Machine-learning estimates for real and hypothetical materials (not first-principles results).

* single-layer SnS contacted by PdTe2: ML-r²SCAN+rVV10 with HSE06 band edges (remark: this method failed a lab check) ΦBn 1.31 eV
* single-layer Bi2Te3 contacted by ZrC (100): ML-r²SCAN+rVV10 with HSE06 band edges (remark: this method failed a lab check) ΦBn -0.75 eV
* monolayer GeS on Ag(100): ML-r²SCAN+rVV10 with HSE06 band edges (remark: this method failed a lab check) ΦBn 0.78 eV
* single-layer Sb2Te3 contacted by Mo (110): ML-r²SCAN+rVV10 with HSE06 band edges (remark: this method failed a lab check) ΦBn -0.27 eV
* monolayer MoTe2 on PtTe: ML-r²SCAN+rVV10 with HSE06 band edges (remark: this method failed a lab check) ΦBn 0.96 eV
* single-layer α-In2Se3 (octahedral In down) contacted by Ti (10-11): ML-r²SCAN+rVV10 with HSE06 band edges (remark: this method failed a lab check) ΦBn 0.14 eV
* monolayer PbI2 on ZrSiTe: ML-r²SCAN+rVV10 with HSE06 band edges (remark: this method failed a lab check) ΦBn 0.71 eV
* monolayer GaS on Zn(10-10): ML-r²SCAN+rVV10 with HSE06 band edges (remark: this method failed a lab check) ΦBn 0.74 eV
* single-layer MoSi2N4 contacted by Ni (100): ML-r²SCAN+rVV10 with HSE06 band edges (remark: this method failed a lab check) ΦBn 0.01 eV
* single-layer PtSe2 contacted by PdTe2: ML-r²SCAN+rVV10 with HSE06 band edges (remark: this method failed a lab check) ΦBn 0.75 eV
* single-layer WS2 contacted by NbC (100): ML-r²SCAN+rVV10 with HSE06 band edges (remark: this method failed a lab check) ΦBn 0.23 eV
* monolayer SnSe on Co(0001): ML-r²SCAN+rVV10 with HSE06 band edges (remark: this method failed a lab check) ΦBn 0.72 eV
* monolayer BiOCl on Mg(0001): ML-r²SCAN+rVV10 with HSE06 band edges (remark: this method failed a lab check) ΦBn -0.46 eV
* single-layer Sb2Te3 contacted by CoSi2 (110): ML-r²SCAN+rVV10 with HSE06 band edges (remark: this method failed a lab check) ΦBn -0.12 eV
* single-layer HfS2 contacted by Sn (100): ML-r²SCAN+rVV10 with HSE06 band edges (remark: this method failed a lab check) ΦBn 0.28 eV
* monolayer MoSe2 on W(100): ML-r²SCAN+rVV10 with HSE06 band edges (remark: this method failed a lab check) ΦBn 0.77 eV
* single-layer MoSe2 contacted by HfN (100): ML-r²SCAN+rVV10 with HSE06 band edges (remark: this method failed a lab check) ΦBn 0.45 eV
* single-layer SnO contacted by IrO2 (110): ML-r²SCAN+rVV10 with HSE06 band edges (remark: this method failed a lab check) ΦBn 2.24 eV
* monolayer arsenene on Cu(111): ML-r²SCAN+rVV10 with HSE06 band edges (remark: this method failed a lab check) ΦBn 0.65 eV
* single-layer SnS2 contacted by Bi (0001): ML-r²SCAN+rVV10 with HSE06 band edges (remark: this method failed a lab check) ΦBn 0.20 eV
* single-layer α-In2Se3 (octahedral In down) contacted by WSi2 (110): ML-r²SCAN+rVV10 with HSE06 band edges (remark: this method failed a lab check) ΦBn -0.48 eV
* single-layer HfS2 contacted by Sb (01-12): ML-r²SCAN+rVV10 with HSE06 band edges (remark: this method failed a lab check) ΦBn 0.25 eV
* single-layer antimonene contacted by Au (110): ML-r²SCAN+rVV10 with HSE06 band edges (remark: this method failed a lab check) ΦBn 0.73 eV
* single-layer α-In2Se3 (tetrahedral In down) contacted by Td-MoTe2: ML-r²SCAN+rVV10 with HSE06 band edges (remark: this method failed a lab check) ΦBn 0.81 eV
* single-layer MoSe2 contacted by Ti (11-20): ML-r²SCAN+rVV10 with HSE06 band edges (remark: this method failed a lab check) ΦBn 1.02 eV
* single-layer MoSe2 contacted by Nb (110): ML-r²SCAN+rVV10 with HSE06 band edges (remark: this method failed a lab check) ΦBn 0.76 eV
* single-layer phosphorene contacted by IrTe2: ML-r²SCAN+rVV10 with HSE06 band edges (remark: this method failed a lab check) ΦBn 1.07 eV
* single-layer MoSi2N4 contacted by ZrC (100): ML-r²SCAN+rVV10 with HSE06 band edges (remark: this method failed a lab check) ΦBn 0.18 eV
* single-layer InSe contacted by ZrSiTe: ML-r²SCAN+rVV10 with HSE06 band edges (remark: this method failed a lab check) ΦBn 0.86 eV
* monolayer PtSe2 on NbSe2: ML-r²SCAN+rVV10 with HSE06 band edges (remark: this method failed a lab check) ΦBn 1.34 eV
* single-layer PbI2 contacted by VTe2: ML-r²SCAN+rVV10 with HSE06 band edges (remark: this method failed a lab check) ΦBn 0.61 eV
* single-layer phosphorene contacted by Cd (10-10): ML-r²SCAN+rVV10 with HSE06 band edges (remark: this method failed a lab check) ΦBn 0.32 eV